Machine-learning estimates, not calculations

When Pd(001) on SiO2(111) (α-cristobalite structure) is calculated with surrogate r2SCAN+rVV10 (remark: this method failed a lab check: a work of adhesion's change between two substrates), the work of separation is 0.9 J/m².

When a Pt3Sn(111)/N-ended MoN(11−20) stack is calculated with surrogate r2SCAN+rVV10 (remark: this method has passed no lab check, and failed one on pairs that react), the work of separation is 1.4 J/m².

When Pm-3m ZrRu(100) on Pm-3n Mo3Ge(110) is calculated with surrogate r2SCAN+rVV10, the work of separation is 5.3 J/m².

When the Ru(10-11) [P63/mmc]/HoRh(100) [Pm-3m] interface is calculated with surrogate r2SCAN+rVV10, the work of separation is 4.6 J/m².